Surrogate-model predictions for materials that may not exist.

We ran ML-r2SCAN on triclinic Ga2ZnSeS3 in P1, No. 1 and found that its effective mass of the electron polaron is 0.244 mₑ.
We ran ML-r2SCAN on orthorhombic RuIn2BiO8 in Cmmm, No. 65 and found that its effective mass of the electron polaron is 4.6 mₑ.
We ran ML-r2SCAN+rVV10 and r2SCAN on monoclinic Y6C3SeS2 in C2/m, No. 12 and found that its effective mass of the electron polaron is 0.320 mₑ.
We ran ML-r2SCAN on Mg2SnO4 in Pmmn and found that its effective mass of the electron polaron is 0.45 mₑ.
We ran ML-r2SCAN on triclinic In3LiNaCO7 in P1, No. 1 and found that its effective mass of the electron polaron is 0.79 mₑ.
We ran ML-r2SCAN on orthorhombic Ba2BN2H in Pnma, No. 62 and found that its effective mass of the electron polaron is 2.62 mₑ.
We ran ML-r2SCAN+rVV10 and r2SCAN on triclinic Ga2MgO3Se in P1, No. 1 and found that its effective mass of the electron polaron is 0.324 mₑ.
We ran ML-r2SCAN on Cu2CdSiTeS3 in Cm and found that its effective mass of the electron polaron is 0.211 mₑ.
We ran ML-r2SCAN on triclinic C22H30MgO10 in P-1, No. 2 and found that its effective mass of the electron polaron is 10.7 mₑ.
When monoclinic Ag4Al4Te4SO3 in Cc, No. 9 is calculated with ML-r2SCAN+rVV10 and r2SCAN, the effective mass of the electron polaron is 0.258 mₑ.
When InAl7Sb8 in F-43m is calculated with ML-r2SCAN, the effective mass of the electron polaron is 0.259 mₑ.
When monoclinic AlP3O9 in P2_1/c, No. 14 is calculated with ML-r2SCAN, the effective mass of the electron polaron is 0.78 mₑ.
When orthorhombic ZnCd2S3 in Cmc2_1, No. 36 is calculated with ML-r2SCAN+rVV10 and r2SCAN, the effective mass of the electron polaron is 0.181 mₑ.
We ran ML-r2SCAN+rVV10 and r2SCAN on BrO2F in P212121 and found that its effective mass of the electron polaron is 5.4 mₑ.
We ran ML-r2SCAN on Sr2P2Te6 in P21/c and found that its effective mass of the electron polaron is 0.97 mₑ.
When La2ZnB2O7 in Pba2 is calculated with ML-r2SCAN, the effective mass of the electron polaron is 1.16 mₑ.